A machine-learned model estimated all of the following values to approximate the stated functional; they are not calculations or measurements. Some random noise has been added.

As for the interface between Cu(111) and SiO2(101) (α-cristobalite structure) containing Cl at a dose of 9.8e14 cm^-2 (remark: this method failed a lab check: a work of adhesion's change between two substrates), the relaxed separation work with surrogate r2SCAN+rVV10 comes out at 0.3 J/m2.
The surrogate r2SCAN+rVV10 relaxed work of adhesion for the Cu(111)/rock salt-type LiF(110) interface after the addition of 0.55 ML of C (remark: this method failed a lab check: a work of adhesion's change between two substrates) is 0.3 J/m2.
With surrogate r2SCAN, the segregation energy (dopant energy at the best interface site minus that inside the semiconductor) for Be occupying one Si site at the interface of Si(110) with an overlayer of Re (remark: an idealized interface) is about -2.9 eV.
The predicted association energy (energy released on pairing, with all species neutral) for a substitutional Sb atom immediately neighbouring the Al interstitial in Si, using surrogate HSE06, is 0.2 eV.
If you need the solute segregation energy (energy with the dopant at its preferred interface site less that with it in the semiconductor) for In on the Ge sublattice at the Ge(110) face beneath a layer of GdSi (FeB type) (remark: an idealized interface), surrogate r2SCAN gives -1.0 eV.
Method: surrogate r2SCAN; property: relaxed separation work (lower of the values for leaving the impurity on the film or on the substrate); structure: Ag(001) on scheelite-type HfGeO4(001) with 9.4e14 S atoms per square centimetre between them (remark: not checked against measurements); value: 0.1 J/m2.
Note on the Se-on-As substitution adjacent to Li occupying one B site in BAs (F-43m): binding energy (drop in energy from two distant neutral defects to one neutral pair) with surrogate HSE06 is about 2.62 eV.
Surrogate HSE06 predicts the neutral binding energy (referenced to the two isolated neutral defects, positive if pairing is favoured) for an empty Sn lattice site with the Zr-on-Sn substitution as its nearest neighbour in SnO2 to be -0.2 eV.
Going by surrogate HSE06, the total binding energy (energy released on assembling the neutral cluster from isolated neutral defects) for the vacancy-dopant cluster B2P2V in Ge should be about 3.2 eV.
Our surrogate HSE06 estimate of the binding energy (drop in energy from two distant neutral defects to one neutral pair) for Ni on the Ti sublattice in the first coordination shell of a single Au interstitial in anatase TiO2 is 1.3 eV.
For a system consisting of the As3V complex in silicon with a single Na interstitial attached, the surrogate HSE06 trapping energy (energy released when the neutral cluster binds one more neutral interstitial) is 2.31 eV.
Surrogate HSE06 puts the attachment energy (one extra neutral interstitial joining a neutral cluster, positive if bound) for a vacancy whose nearest neighbours include two C in Si (Fd-3m) with interstitial F attached at about 2.92 eV.
Property: best-site segregation energy (interface minus semiconductor interior); system: a substitutional Ga atom placed at the Zr2Si-on-Ge(111) interface (remark: an idealized interface); surrogate r2SCAN value: -0.7 eV.
Surrogate r2SCAN predicts the bulk-to-interface transfer energy (dopant energy at the best interface site minus that in the semiconductor) for Co at an interstitial site at the interface between Sn (white tin) and Si(110) (remark: an idealized interface) to be -1.63 eV.
For the interfacial dopant segregation energy for an interface between amorphous SiO1.22N0.52 and Si(001) containing the C-on-Si substitution (remark: an idealized interface; a learned potential made the glass), the surrogate r2SCAN value is about -0.8 eV.
Estimated best-site segregation energy for the WSi2/SiGe(001) interface with the Ti interstitial (remark: an idealized interface) (surrogate r2SCAN): -2.37 eV.
